Estimated by a model fitted to DFT

| Formula | Theory | Remark | Work of separation [J/m²] |
|---|---|---|---|
| Cr₃C₂ (001)/Sr₂TiO₄ (001) | ML-predicted r2SCAN+rVV10 | this method failed a lab check: work of separation | 1.34 |
| HfSe₂ (0001)/PbI₂ (0001) [4H polytype] | ML-predicted r2SCAN+rVV10 | - | 0.18 |